Estimates from a network trained on simulations for known or invented materials

formula, theory, valence band offset (LaYO3 relative to CuInS2) [eV]
Pnma LaYO3(100) grown on I-42d CuInS2(110), ML-r2SCAN+rVV10 with HSE06 band edges, -1.94